Machine-learning estimates, not calculations

formula & space group & case & method & remark & result \\
\hline
hexagonal La2O3 & - & defect pair of lanthanum-site aluminum and lanthanum-site phosphorus & ML-estimated HSE06 hybrid DFT & shallow levels aren't counted & transition level above valence band (+2/0) 3.79 eV \\
β-Ga2O3 & C2/m, #12 & defect pair of gallium-site manganese and gallium-site tantalum & ML-predicted HSE06 hybrid DFT & shallow levels aren't counted & transition level above valence band (+3/+2) 0.93 eV \\
monoclinic HfO2 & - & defect pair of hafnium-site beryllium and hafnium-site lutetium & ML-predicted HSE06 hybrid DFT & shallow levels aren't counted & transition level above valence band (0/-1) 1.02 eV \\
ZnO & - & defect pair of zinc-site calcium and a zinc vacancy & estimated HSE06 hybrid DFT & shallow levels aren't counted & transition level above valence band (0/-1) 0.8 eV \\
InGaZnO4 & P2/m, #10 & defect pair of zinc-site sodium and gallium-site strontium, ordered alloy & surrogate HSE06 hybrid DFT & shallow levels aren't counted & transition level above valence band (-1/-2) 1.17 eV \\
4H-SiC & - & defect pair of silicon-site boron and carbon-site antimony & ML-estimated HSE06 hybrid DFT & shallow levels aren't counted & transition level above valence band (+1/0) 0.67 eV \\
hafnon (HfSiO4) & - & defect pair of hafnium-site germanium and a hafnium vacancy & ML-HSE06 hybrid DFT & shallow levels aren't counted & transition level above valence band (+1/0) 0.91 eV \\
theta-Al2O3 & - & defect pair of oxygen-site carbon and aluminum-site molybdenum & ML-predicted HSE06 hybrid DFT & shallow levels aren't counted & transition level above valence band (+4/+3) 0.83 eV \\
GaN & - & defect pair of gallium-site molybdenum and interstitial copper & estimated HSE06 hybrid DFT & shallow levels aren't counted & transition level above valence band (+3/+2) 0.89 eV \\
rutile TiO2 & - & defect pair of titanium-site hafnium and oxygen-site sulfur & ML-predicted HSE06 hybrid DFT & shallow levels aren't counted & transition level above valence band (+2/0) 1.53 eV \\
beta-Si3N4 & P63/m, #176 & defect pair of silicon-site yttrium and interstitial hydrogen & surrogate HSE06 hybrid DFT & shallow levels aren't counted & transition level above valence band (+1/0) 0.13 eV \\
InP & - & defect pair of phosphorus-site gallium and phosphorus-site selenium & ML-predicted HSE06 hybrid DFT & shallow levels aren't counted & transition level above valence band (+1/0) 0.6 eV \\
ordered Hf0.5Zr0.5O2 & Pc, #7 & defect pair of zirconium-site lanthanum and hafnium-site sodium, ordered alloy & surrogate HSE06 hybrid DFT & shallow levels aren't counted & transition level above valence band (-1/-2) 1.29 eV \\
2H-MoS2 & P63/mmc, #194 & defect pair of molybdenum-site rhenium and molybdenum-site tungsten & ML-estimated HSE06 hybrid DFT & shallow levels aren't counted & transition level above valence band (+1/0) 0.98 eV \\
cubic Sc2O3 & Ia-3 & Te on O's site next to W on Sc's site & ML-predicted HSE06 hybrid DFT & shallow levels aren't counted & transition level above valence band (+2/+1) 3.04 eV \\
c-In2O3 & - & defect pair of indium-site carbon and indium-site zirconium & ML-predicted HSE06 hybrid DFT & shallow levels aren't counted & transition level above valence band (+3/+2) 0.14 eV \\
Ge & - & defect pair of substitutional bromine and interstitial oxygen & ML-predicted HSE06 hybrid DFT & shallow levels aren't counted & transition level above valence band (+1/0) 0.67 eV \\
ceria (CeO2) & - & defect pair of cerium-site tungsten and cerium-site zirconium & ML-estimated HSE06 hybrid DFT & shallow levels aren't counted & transition level above valence band (-1/-2) 3.46 eV \\
alpha-quartz SiO2 & P3221 & C on Si's site next to interstitial vanadium (V, which isn't a vacancy) & estimated HSE06 hybrid DFT & shallow levels aren't counted & transition level above valence band (0/-1) 6.18 eV \\
Si & - & defect pair of substitutional silver and substitutional tellurium & ML-predicted HSE06 hybrid DFT & shallow levels aren't counted & transition level above valence band (+1/0) 0.41 eV \\
wurtzite AlN & P63mc & C on Al's site next to interstitial Cl & estimated HSE06 hybrid DFT & shallow levels aren't counted & transition level above valence band (+1/0) 2.43 eV \\
m-ZrO2 & - & defect pair of zirconium-site barium and interstitial fluorine & surrogate HSE06 hybrid DFT & shallow levels aren't counted & transition level above valence band (-1/-3) 2.28 eV \\
rutile SnO2 & P42/mnm, #136 & defect pair of tin-site arsenic and tin-site antimony & ML-estimated HSE06 hybrid DFT & shallow levels aren't counted & transition level above valence band (+2/0) 2.39 eV \\
α-quartz GeO2 & P3121 & Ti on Ge's site next to interstitial Co & surrogate HSE06 hybrid DFT & shallow levels aren't counted & transition level above valence band (+2/+1) 2.24 eV \\